Machine-learning estimates, not calculations

CoSn(202̄1) on a K₂SnCl₆(100) substrate was studied in surrogate r2SCAN+rVV10 (remark: this method failed a lab check: work of separation), where its work of separation equals 0.36 J/m².

Within surrogate r2SCAN+rVV10, LaSF(101) on a Sr₃Ti₂O₇(001) substrate is found to have a work of separation of 0.63 J/m².

the Ni(111)/V₂C(110) interface was studied in surrogate r2SCAN+rVV10 (remark: this method has passed no lab check, and failed one on pairs that react), where its work of separation equals 4.24 J/m².

Fm-3m NaCl(100) on P63mc PbI2(0001) [4H polytype] was studied in surrogate r2SCAN+rVV10, where its work of separation equals 0.16 J/m².

FeAs₂(101) on a PbClF(001) substrate was studied in surrogate r2SCAN+rVV10, where its work of separation equals 0.54 J/m².

Within surrogate r2SCAN+rVV10, the In(101)/MgF₂(101) interface (remark: this method failed a lab check: a work of adhesion's change between two substrates) is found to have a work of separation of 0.29 J/m².

TiO₂(100) [P4₂/mnm] on a Ba₂PCl(101̄4) substrate was studied in surrogate r2SCAN+rVV10, where its work of separation equals 0.93 J/m².

PtF₄(100) on a K₂Te(111) substrate was studied in surrogate r2SCAN+rVV10, where its work of separation equals 2.01 J/m².

Within surrogate r2SCAN+rVV10, NiB(010) on an YAg(111) substrate is found to have a work of separation of 2.71 J/m².

Within surrogate r2SCAN+rVV10, TiAl(101) on a Li(110) substrate is found to have a work of separation of 1.8 J/m².

AgAlSe₂(110) on a Sr₂Sn(001) substrate was studied in surrogate r2SCAN+rVV10, where its work of separation equals 1.03 J/m².

Within surrogate r2SCAN+rVV10, TaB₂(0001) on a HfRu(100) substrate is found to have a work of separation of 5.62 J/m².

YbIn(110) on an Y₂MoO₆(110) substrate was studied in surrogate r2SCAN+rVV10 (remark: this method failed a lab check: work of separation), where its work of separation equals 1.61 J/m².

Within surrogate r2SCAN+rVV10, the Ga(010)/Nb-ended Nb₂AlC(0001) interface (remark: this method has passed no lab check, and failed one on pairs that react) is found to have a work of separation of 3.92 J/m².

TiTc(111) on a Mg₂GeO₄(111) substrate was studied in surrogate r2SCAN+rVV10 (remark: this method failed a lab check: work of separation), where its work of separation equals 2.43 J/m².

Within surrogate r2SCAN+rVV10, Cu₃TaTe₄(100) on an AgGaS₂(101) substrate is found to have a work of separation of 0.63 J/m².

the Sr(111)/Ti-ended Ti₂SC(0001) interface was studied in surrogate r2SCAN+rVV10 (remark: this method has passed no lab check, and failed one on pairs that react), where its work of separation equals 1.68 J/m².

Within surrogate r2SCAN+rVV10, OsAs₂(010) on a cubic ZnS(110) substrate is found to have a work of separation of 1.34 J/m².

the Ca(001)/B-ended HfB₂(0001) interface was studied in surrogate r2SCAN+rVV10 (remark: this method has passed no lab check, and failed one on pairs that react), where its work of separation equals 3.6 J/m².

SrPd₅(0001) on a V(110) substrate was studied in surrogate r2SCAN+rVV10, where its work of separation equals 4.99 J/m².

Within surrogate r2SCAN+rVV10, Cd(0001) on a Ba₂TiSi₂O₈(100) substrate (remark: this method failed a lab check: work of separation) is found to have a work of separation of 0.49 J/m².

TaGe₂(0001) on an AlSb(111)B substrate was studied in surrogate r2SCAN+rVV10 (remark: this method failed a lab check: work of separation), where its work of separation equals 1.52 J/m².

Within surrogate r2SCAN+rVV10, Sn(101) on an Ag₂SiS₃(101̄) substrate (remark: this method failed a lab check: work of separation) is found to have a work of separation of 0.57 J/m².

Ti₂AlC(0001) on an Y₂MoO₆(010) substrate was studied in surrogate r2SCAN+rVV10 (remark: this method failed a lab check: work of separation), where its work of separation equals 4.07 J/m².

Within surrogate r2SCAN+rVV10, CaCd₂Sb₂(011̄1) on a Mg₃Sb₂(101̄1) substrate is found to have a work of separation of 0.58 J/m².

Within surrogate r2SCAN+rVV10, CuAl₂(211) on a LaN(100) substrate (remark: this method failed a lab check: work of separation) is found to have a work of separation of 1.93 J/m².

Cu(110) on a SrZnF₄(112) substrate was studied in surrogate r2SCAN+rVV10 (remark: this method failed a lab check: work of separation), where its work of separation equals 0.86 J/m².

Ti₂AlC(0001) on a Pd₃S(111) substrate was studied in surrogate r2SCAN+rVV10, where its work of separation equals 4.56 J/m².

Within surrogate r2SCAN+rVV10, LiTl(100) on a Sc₂C(0001) substrate is found to have a work of separation of 2.08 J/m².

KBr(100) on a CaSe(100) substrate was studied in surrogate r2SCAN+rVV10, where its work of separation equals 0.23 J/m².

Mo(100) on a Co₂Al₉(001) substrate was studied in surrogate r2SCAN+rVV10, where its work of separation equals 4.76 J/m².

TiAl₃(112) on a Cu₃Au(110) substrate was studied in surrogate r2SCAN+rVV10, where its work of separation equals 2.88 J/m².